## LiNb2O5 (P-1), at 300 K
ML-r²SCAN results
lattice thermal diffusivity: 1.67 mm²/s

## Fe₄LuO₁₂Pd₃ (Im3̄), T = 300 K
ML-r2SCAN+U results
lattice thermal diffusivity: 0.86 mm²/s